Estimates, from a fitted model

Input parameters for Mo23C6: ML-estimated thermal expansion coefficient = 6.5 10⁻⁶/K